Machine-learning estimates, not calculations

With surrogate r2SCAN, we obtain for Mn migration by the interstitial mechanism in LiTaO3 (R3c) (rhombohedral, charge +2) a migration barrier of 1.48 eV.
With ML-estimated r2SCAN, we obtain for Ge migration by the interstitial mechanism in SnO (P4/nmm) (tetragonal, charge +2) a migration barrier of 1 eV.